# Surrogate-model predictions for materials that may not exist

[ML-r2SCAN meta-GGA] RbScO2 (R-3m): m*h,∥c = 4.1 m₀
[ML-r2SCAN+rVV10] AlBrCl₄Pb (C2/m, monoclinic): m*h,∥c = 2.12 m₀
[ML-r2SCAN+rVV10] Cl₁₀CsCu₂Re₂ (P1̄, triclinic): m*h,∥c = 10.9 m₀
[ML-r2SCAN meta-GGA] O₇Po₂Rb₄Y₃ (P2₁2₁2₁, orthorhombic): m*h,∥c = 5.1 m₀
[ML-r2SCAN meta-GGA] BaGe₂S₃ (P4₁2₁2, tetragonal): m*h,∥c = 1.07 m₀
[ML-r2SCAN+rVV10] Al₂F₂₁GaSn₆ (P2₁, monoclinic): m*h,∥c = 6.6 m₀
[ML-r2SCAN meta-GGA] GeO₄Sn₂ (Pnma, orthorhombic): m*h,∥c = 2.01 m₀
[ML-r2SCAN+rVV10] FrCsMgSe2 (I-4m2): m*h,∥c = 2.26 m₀